LiLa3I2Pb3As6 [Cm, no. 8], neutral missing lanthanum atom, in the lanthanum-rich limit
functional: ML-r2SCAN
defect formation enthalpy ΔHf: 6.3 eV

KNbS4 in bilayer form
functional: ML-r²SCAN+rVV10
remark: this method failed a lab check
separation work: 0.27 J m⁻²

YTeS [Pnma, no. 62], (100) slab
functional: ML-r2SCAN
surface energy per unit area: 0.4 J m⁻²

Y2Rh3PtGe4 [P-4m2, no. 115]
functional: ML-r2SCAN
predicted energy gap: 0.0 eV

BaSbTe3 [P212121, no. 19], nickel dopant on a tellurium site
functional: ML-r²SCAN+rVV10 with HSE06 band edges
remark: further charges may be stable
(0/1−) CTL above the VBM: 0.3 eV

Na3ScBi2Te6 [C2/m, no. 12], (10-1) slab
functional: ML-r²SCAN+rVV10
surface energy per unit area: 0.4 J m⁻²

ZrNi2Rh [P4/mmm, no. 123]
functional: ML-r2SCAN
enthalpy of formation: -0.6 eV/atom

β-(AlxGa1−x)2O3 (x = 0.125)/β-(InxSc1−x)2O3 (x = 0.75) heterostructure on a (001) β-Al0.25Ga1.75O3 substrate
functional: an ML model of a dielectric-dependent hybrid + spin-orbit coupling
remark: this method failed a lab check
conduction band step from β-Al0.25Ga1.75O3 to β-In1.5Sc0.5O3: -0.6 eV

Np2ScZn2Se2S5 [C2/c, no. 15], (20-1) slab, from the bulk band edges
functional: ML-r²SCAN+rVV10
VBM depth below vacuum: 5.4 eV

LiNiSbS3 [P212121, no. 19], nickel on the antimony site
functional: ML-HSE06
remark: further charges may be stable
(0/1−) CTL above the VBM: 0.7 eV

amorphous SiTaOx (Si:Ta = 59:41)
functional: ML-r²SCAN with HSE06's shift
remark: a learned potential made the glass; this method failed a lab check
predicted Tauc gap: 5.2 eV

Na5PSe [P4/mmm, no. 123], (111) slab
functional: ML-r2SCAN
VBM depth below vacuum: 2.5 eV